Estimates, from a fitted model

For each compound: ML-estimated bulk modulus [gigapascals]; ML-estimated melting point [K]
K2MnO2 43.9 1183
Be4Ge2O7(OH)2 78 1367
Cs6F4O 21.6 845
TiSbRh 139 1792
NdFeAsO0.79F0.21 97 1762
CsAgO2 27.0 1010
Pnma YbGeCu2 94 1216
BiMn2S5 47.7 1171
Ca3WBr2O5 47.5 1468
ErIr2Zn3 145 1551
Eu4Y6Si2Ru6O29 171 1855
Tm2Mn 50 1271
CaZr2Bi2Te4Se4 37.1 1270
Mo2.7S0.3Ru 280 1984
Sb3OI 31.1 773
P2Se3O11 36.8 742
Ni4Si2S7(SH)2 49.1 1122
Sn2CS 49.9 935
P4/nmm Fe1.05Te0.85O0.15 31.7 1169
Ni23Si6 207 1494
Gd4Si3O12 133 2092
GdGa10S2 67 855
Al0.16In0.64Co6.32W0.88 195 1474
Nb2OSe 170 1853